These calculated values have been blurred a little, so none is exact

When a vacancy on the Si sublattice in the first coordination shell of B occupying one C site in 3C-SiC (F-43m) is calculated with approximate HSE06 (remark: B_C–v_Si(0) can rearrange into a lower defect; v_Si can rearrange into a lower defect), the binding energy at E_F = mid-gap is 1.74 eV. When a nearest-neighbor pair of an extra, interstitial N atom and P replacing a N atom in wurtzite GaN is calculated with approximate HSE06, the binding energy (positive if they attract) (P_N(0) + N_i(0) → P_N–N_i(0)) is 0.09 eV. We ran approximate HSE06 on a nearest-neighbor pair of a Ta_Hf substitution and gallium in place of one hafnium atom in Hf0.5Zr0.5O2 in hafnia's polar orthorhombic form, with Hf and Zr in alternate (001) planes and found that its Fermi-level-dependent binding energy at mid-gap is 0.15 eV. When Si at a site normally held by Hf and one In atom in place of a host Hf atom side by side in monoclinic HfO2 is calculated with approximate HSE06 (remark: some electrons of In_Hf–Si_Hf(-3) may be the host's own; some electrons of Si_Hf(-2) may be the host's own), the binding energy of the complex formed via In_Hf(-1) + Si_Hf(-2) → In_Hf–Si_Hf(-3) is -0.27 eV. When Ge on Al's site next to Y on Al's site in α-Al2O3 (R-3c) is calculated with approximate HSE06, the binding energy (positive if they attract) (Ge_Al(-1) + Y_Al(0) → Ge_Al–Y_Al(-1)) is 0.34 eV. When interstitial H next to interstitial H in m-ZrO2 is calculated with approximate HSE06, the pair binding energy at total charge 0 is 1.52 eV.